Output of a DFT surrogate for real and hypothetical materials (not first-principles results).

Within ML-r²SCAN, Ag$_{2}$GaZn$_{2}$ (space group P4/mbm) is found to have an interband ε2 (2 eV) of 21.3.
Au$_{2}$NaTl (space group Cmcm) was studied in ML-r²SCAN, where its interband ε2 (2 eV) equals 16.2.
Within ML-r²SCAN, Au$_{13}$In$_{12}$LaSr$_{9}$ (space group Immm) is found to have an interband ε2 (2 eV) of 15.2.
Within ML-r²SCAN+rVV10, CsS$_{2}$Yb (space group P6$_{3}$/mmc) is found to have an interband ε2 (2 eV) of 0.77.
Within ML-r²SCAN, Al$_{2}$PdTi (space group P4/mmm) is found to have an interband ε2 (2 eV) of 17.6.
Within ML-r²SCAN, Ca2Rh2In (space group I23) is found to have an interband ε2 (2 eV) of 16.3.
Fe$_{9}$Ge$_{15}$Mg$_{7}$MnNb$_{7}$ (space group P1) was studied in ML-r²SCAN, where its interband ε2 (2 eV) equals 21.7.
ScTaZn$_{2}$ (space group Pmma) was studied in ML-r²SCAN, where its interband ε2 (2 eV) equals 21.5.